Predictions of a model fitted to DFT for possibly hypothetical materials:

the AgPtAu$_2$(010) surface (Cmcm) was studied in ML-r²SCAN+rVV10, where its electron work function equals 5.17 eV.